Neural-network predictions for real and hypothetical materials (not first-principles results)

We ran ML-r2SCAN meta-GGA on Ag and Ga on each other's sites in AgGaO2 (R-3m) (charge: 0) and found that its E_f (close antisite pair) is 5.61 eV.
We ran ML-r2SCAN meta-GGA on Bi2Ge2O7 (P21/c) and found that its electron band mass is 0.90 mₑ.